Estimates, from a fitted model

# ML-estimated melting temperature T_m [K]; ML-estimated volume per atom [Å³ per atom]
K4CrAs2S8 = 880 27
Re3Ta = 3100 15.5
CsSn2I5 = 640 42
CaCrPt = 1700 19.3
AlS = 1400 21
Tl4SnAs3 = 650 28
Na8PbO6 = 1200 13.7
HfSbN3 = 1600 13.1
KLiY2F8 = 1100 13.4
CaB (space group Cmcm) = 1700 21
AuAsSe4 (space group P-1) = 680 26
In2W4O15 = 1300 18.0
PtC = 1500 11.7
CuGaBr4 = 560 29
Si0.3Ge0.7CuTb = 1600 18.8
CsCeTe2 = 1500 42
Cs3CaCl6 = 960 36
KSrBr3 = 920 35
YbGe = 1500 23
KSnCl3 = 530 30
SiAu = 960 17.6
K3AuF6 = 850 17.5
ScTl12 = 600 28
Br4SO = 270 30